Within ML-r²SCAN+rVV10, amorphous indium aluminum zirconium sodium oxide (Al/(In+Al+Zr+Na) = 0.27, Zr/(In+Al+Zr+Na) = 0.2, Na/(In+Al+Zr+Na) = 0.14) (remark: a learned potential made the glass) is found to have a Young's modulus E of 106 GPa.

amorphous indium zinc hafnium tin oxide (Zn/(In+Zn+Hf+Sn) = 0.44, Hf/(In+Zn+Hf+Sn) = 0.06, Sn/(In+Zn+Hf+Sn) = 0.04) was studied in ML-r²SCAN+rVV10 (remark: a learned potential made the glass), where its Young's modulus E equals 106 GPa.